Rough figures, taken from calculations and perturbed at random.

The work of separation (WoS) for the Ga<sub>2</sub>O<sub>3</sub> (0001) (corundum structure)–Pt (111) interface (remark: this method failed a lab check: a work of adhesion's change between two substrates), according to approximate r2SCAN+rVV10, is 1.5 J m-2.
For Sn(100) on LaInO3(100) (orthorhombic perovskite structure), the E<sub>c</sub> − E<sub>F</sub> at the interface at the approximate r2SCAN+rVV10 with HSE06 band edges level of theory is 1.7 eV.
Entry for migration of the Mo interstitial in zircon-type ZrSiO<sub>4</sub> (net charge +6): approximate HSE06 migration barrier along [0 0 1] = 1.57 eV.
We consider a Hf-site vacancy complexed with Hf-site Nb in baddeleyite-type hafnium oxide (remark: Nb_Hf–v_Hf(-4) may not be converged; Nb_Hf–v_Hf(-5) may not be converged; Nb_Hf–v_Hf can rearrange into a lower defect; at or just beyond a band edge in HSE06), for which the approximate HSE06 charge-state transition level (4-/5-) referenced to the VBM is about 5.72 eV.
The complex binding energy for neutral pair from neutral constituents (positive if bound) that approximate HSE06 assigns to interstitial Mn complexed with a substitutional B atom in silicon is 1.67 eV.
For reference, the approximate r2SCAN complex binding energy for (Sr<sub>La</sub>-V<sub>O</sub>)<sup>+</sup> formed from Sr<sub>La</sub><sup>-</sup> + V<sub>O</sub><sup>2+</sup> (positive if bound) for an O-site vacancy complexed with La-site Sr in rhombohedral lanthanum aluminate (R-3c) is about 0.3 eV.
Turning to the In<sub>0.25</sub>Ga<sub>0.75</sub>As/GaAs(001) interface, the approximate r2SCAN CBO (In<sub>0.25</sub>Ga<sub>0.75</sub>As relative to GaAs) amounts to -0.07 eV.
Within approximate HSE06, the charge-state transition level (+/0) under the CBM for interstitial Li complexed with Hf-site Lu in monoclinic hafnium oxide (P2<sub>1</sub>/c) comes to 5.7 eV.
For a system consisting of P4mm PbTiO3(100) on F-43m InSb(110), the approximate r2SCAN+rVV10 with HSE06 band edges VBO (film relative to the substrate) is -2.30 eV.
Here the GB segregation energy at the energetically preferred site for Sc solute in Ni at 850 K is given by approximate r2SCAN as about -0.86 eV.
This section concerns substitutional P on Si site 2 of plane 5, with 4 Si nearest neighbors, in sample 1 of an amorphous Ti<sub>0.33</sub>Si<sub>0.67</sub> contact to Si, whose segregation energy with respect to a bulk site in approximate HSE06 with spin–orbit coupling is -0.8 eV.
If you need the charge-state transition level (2+/+) under the CBM for Hf-site Ti complexed with Hf-site Ga in monoclinic ordered Hf<sub>0.5</sub>Zr<sub>0.5</sub>O<sub>2</sub> (Pc, ordered arrangement of the alloy atoms) (remark: the host may rearrange around Ga_Hf–Ti_Hf(+1); the host may rearrange around Ga_Hf–Ti_Hf(+2)), approximate HSE06 gives about 5.19 eV.
Turning to substitutional Sn on Si site 1 of plane 2, with 4 Si nearest neighbors, in sample 2 of an amorphous Mo<sub>0.33</sub>Si<sub>0.67</sub> contact to Si, the approximate HSE06 with spin–orbit coupling segregation energy with respect to a bulk site amounts to -0.02 eV.
The approximate HSE06 with spin–orbit coupling number for the VBO (first layer relative to the second layer) of Zn0.0625Cd0.9375S/Hg0.375Mg0.625S on InP(001) is about 0.1 eV.
For PbBi2Te4 on HfS2, the CBO (top layer relative to the bottom layer) at the approximate r2SCAN+rVV10 with HSE06 band edges level of theory is 0.1 eV.
Approximate r2SCAN+rVV10 with HSE06 band edges | Fm-3m LiH(100) on P42/nmc HfO2(001) | VBO (film relative to the substrate) | about 2.14 eV
The entry for Hf-site Sn complexed with Hf-site Al in monoclinic hafnium oxide records the approximate HSE06 complex binding energy for neutral pair from neutral constituents (positive if bound) as about -0.03 eV.
Applied to migration of the Pd interstitial in wurtzite beryllium oxide (doubly positive), approximate r2SCAN gives the 3D migration barrier as about 0.9 eV.
